Q: What does ML-r2SCAN+rVV10 give for a (001) slab of tetragonal Ba1 Se1 Sn1 Te1 in P4/nmm, #129?
A: The ionization potential (IP) is 4.57 eV.

Q: What does ML-r2SCAN+rVV10 give for a (01-11) slab of trigonal Y2O2Se (yttrium oxyselenide) in P-3m1, #164?
A: The ionization potential (IP) is 4.97 eV.

Q: What does ML-DFT (r2SCAN) give for a (0001) slab of trigonal barium hafnium tin oxide Ba24Hf5SnO36 in P-3, #147?
A: The ionization potential (IP) is 3.00 eV.

Q: What does ML-DFT (r2SCAN) give for a (01-15) slab of rhombohedral Cl1 H3 Na4 in R-3m, #166?
A: The ionization potential (IP) is 4.46 eV.

Task: estimate the ML-DFT (r2SCAN) result for a (11-20) slab of rhombohedral cerium magnesium zirconium nitride CeMgZr3N6 in R3m, #160.
Answer: ionization potential (IP) 4.00 eV

Task: estimate the ML-r2SCAN+rVV10 result for the (021) surface of Ba3TaSb3O in Pnma.
Answer: ionization potential (IP) 3.60 eV

Q: What does ML-r2SCAN+rVV10 give for the (021) surface of DySBr in Pmmn (remark: 4f levels left out)?
A: The ionization potential (IP) is 6.87 eV.

Task: estimate the ML-r2SCAN+rVV10 result for a (100) slab of monoclinic In1 S1 Se1 in P2_1/c, #14.
Answer: ionization potential (IP) 6.05 eV

Q: What does ML-DFT (r2SCAN) give for the (201) surface of Si3TcAgPb3S4O12 in Pna21?
A: The ionization potential (IP) is 5.62 eV.

Task: estimate the ML-DFT (r2SCAN) result for the (130) surface of Na2BiO4 in Pbam.
Answer: ionization potential (IP) 5.56 eV

Q: What does ML-r2SCAN+rVV10 give for a (011) slab of orthorhombic scandium aluminum carbide ScAl3C3 in Pnma, #62?
A: The ionization potential (IP) is 4.16 eV.

Task: estimate the ML-DFT (r2SCAN) result for a (010) slab of orthorhombic Y2Se3 (yttrium(III) selenide) in Fddd, #70.
Answer: ionization potential (IP) 5.49 eV

Q: What does ML-DFT (r2SCAN) give for a (01-1) slab of triclinic magnesium titanium nitride Mg4TiN4 in P-1, #2?
A: The ionization potential (IP) is 3.99 eV.

Q: What does ML-r2SCAN+rVV10 give for a (100) slab of orthorhombic zinc beryllium oxide Zn3BeO4 in Pbcm, #57?
A: The ionization potential (IP) is 6.19 eV.

Q: What does ML-DFT (r2SCAN) give for a (102) slab of tetragonal ordered MgTe0.25Se0.5S0.25 in I-42m, #121?
A: The ionization potential (IP) is 6.16 eV.

Task: estimate the ML-DFT (r2SCAN) result for the (11-20) surface of Li3InH6 in R-3.
Answer: ionization potential (IP) 5.19 eV